Surrogate-model predictions

compound, space group, case, theory, remark, result
wurtzite GaN, -, As_Ga-Hf_Ga pair, ML-predicted HSE06, shallow levels aren't counted, ε(+3/+1) − E_V 1.88 eV
β-Ga2O3, -, C substituting for Ga in the first coordination shell of a single In atom replacing Ga, ML-estimated HSE06, shallow levels aren't counted, ε(+2/+1) referenced to the valence band edge 0.43 eV
"hafnon, HfSiO4", -, Ge_Hf substitution beside silver substituting for hafnium, ML-HSE06, shallow levels aren't counted, transition level above valence band (0/-1) 0.76 eV
HfZrO4, Pc, "K_Hf-Ta_Hf pair, an ordered alloy", ML-predicted HSE06, shallow levels aren't counted, transition level for +2/+1 relative to the VBM 0.87 eV
4H-SiC, -, complex of substitutional Cd on the Si site and the Be-on-C substitution at nearest-neighbour separation, ML-HSE06, shallow levels aren't counted, transition level above valence band (0/-1) 1.16 eV
hexagonal La2O3, P-3m1, complex of a vacancy on the O sublattice and the B_La substitutional defect at nearest-neighbour separation, surrogate HSE06, shallow levels aren't counted, E(+4/+3) − E_VBM 0.31 eV
monoclinic ZrO2, -, complex of gallium in place of one oxygen atom and a Sr_Zr substitution, ML-HSE06, shallow levels aren't counted, ε(-2/-3) − E_V 3.8 eV
cubic Y2O3, -, nearest-neighbour pair of one Ga atom in place of a host Y atom and Si at a site normally held by Y, surrogate HSE06, shallow levels aren't counted, +2/+1 level relative to the VBM 0.8 eV